ML estimates:

Q: What does ML-DFT-r2SCAN give for the Au2Cu6Ge(11-5) surface (No. 10)?
A: The adsorption energy of NH3 by r2SCAN is -0.7 eV.

Task: estimate the ML-BEEF-vdW, on RPBE's structures result for the (100) face of HgSe (mercury selenide) (No. 216).
Answer: adsorption energy of CO by BEEF-vdW 0.0 eV

Q: What does ML-RPBE give for the (101) surface of Ti2V2In (P42/mnm)?
A: The adsorption energy of H by RPBE is -0.9 eV.

Task: estimate the ML-DFT-r2SCAN result for the (001) surface of Sc2CuMg3 (P-4m2).
Answer: adsorption energy of S by r2SCAN -3.2 eV